Surrogate-model predictions for known or invented materials

With ML-DFT-r2SCAN, we obtain for Zr$_{2}$TiC$_{3}$ [P-3m1] a bulk over shear modulus of 1.36.
With ML-r²SCAN+U, we obtain for K$_{4}$MnCr$_{3}$O$_{12}$ [P-1] a bulk over shear modulus of 1.95.
Calculations on FeIn(GaO$_{3}$)$_{2}$ [R-3] with ML-r²SCAN+U yield a bulk over shear modulus of 2.36.
With ML-DFT-r2SCAN, we obtain for Sr$_{2}$Ru$_{3}$O$_{8}$ [C2/m] a bulk over shear modulus of 3.19.
Calculations on Cu$_{5}$C$_{4}$N [R-3m] with ML-DFT-r2SCAN yield a bulk over shear modulus of 2.70.
With ML-DFT-r2SCAN, we obtain for triclinic calcium lanthanum magnesium silicide (CaLaMgSi9) [#1] a bulk over shear modulus of 1.81.
Calculations on ScCuSe4 [C2/m] with ML-r²SCAN+rVV10 yield a bulk over shear modulus of 1.99.
With ML-DFT-r2SCAN, we obtain for Mn$_{2}$Ni$_{2}$RhPtZn$_{2}$ [P-4m2] a bulk over shear modulus of 2.56.
With ML-r²SCAN+U, we obtain for SrNiP4O12 [C2/c] a bulk over shear modulus of 1.62.
With ML-DFT-r2SCAN, we obtain for Mg$_{6}$Ga$_{7}$Ge$_{16}$ [Fm-3m] a bulk over shear modulus of 2.42.
With ML-DFT-r2SCAN, we obtain for Sr$_{2}$Zn$_{2}$As$_{3}$ [C2/m] a bulk over shear modulus of 1.50.
With ML-DFT-r2SCAN, we obtain for Ni$_{2}$RuPd [P4/mmm] a bulk over shear modulus of 2.20.